LiGeCl3 [P312]
functional: ML-r²SCAN+rVV10
mean electron effective mass: 0.76 m_e